| Compound | Functional | Remark | W_sep (unrelaxed) [J/m^2] |
|---|---|---|---|
| interface between Bi3Co and Al2O3, interfacial oxygen 2 nm⁻² | ML-DFT (r2SCAN) | a learned potential made the glass | 0.9 |
| interface between Be3Cd and SiO2 | ML-DFT (r2SCAN) | a learned potential made the glass | 1.1 |
| interface between crystalline MgNb and ZrO2 | ML-DFT (r2SCAN) | a learned potential made the glass | 2.9 |
| interface between TiV and Al2O3 | ML-DFT (r2SCAN) | a learned potential made the glass | 3.8 |
| interface between crystalline WZr and Al2O3, interfacial oxygen 4.5 nm⁻² | ML-DFT (r2SCAN) | a learned potential made the glass | 2.9 |
| interface between crystalline Ag3Ti and HfO2 | ML-DFT (r2SCAN) | a learned potential made the glass | 2.3 |
| Ni3Lu on amorphous Al2O3 with 7 O/nm² between them | ML-DFT (r2SCAN) | a learned potential made the glass | 3.1 |
| interface between largely disordered WMg and Al2O3, interfacial oxygen 7 nm⁻² | ML-DFT (r2SCAN) | a learned potential made the glass | 2.7 |
| interface between largely disordered Zr and Al2O3, interfacial oxygen 4.5 nm⁻² | ML-DFT (r2SCAN) | a learned potential made the glass | 3.0 |
| interface between Ru3Ca and HfO2 | ML-DFT (r2SCAN) | a learned potential made the glass | 2.6 |
| interface between Cr3Os and HfO2 | ML-DFT (r2SCAN) | a learned potential made the glass | 3.0 |
| interface between La3Ta and HfO2 | ML-DFT (r2SCAN) | a learned potential made the glass | 3.1 |
| interface between crystalline Ir3Ru and SiO2 | ML-DFT (r2SCAN) | a learned potential made the glass | 0.5 |
| interface between La3Pt and HfO2 | ML-DFT (r2SCAN) | a learned potential made the glass | 3.1 |
| interface between crystalline Sr3Mg and Al2O3, interfacial oxygen 4.5 nm⁻² | ML-DFT (r2SCAN) | a learned potential made the glass | 2.5 |
| Cr3Ca on amorphous SiO2 | ML-DFT (r2SCAN) | a learned potential made the glass | 2.3 |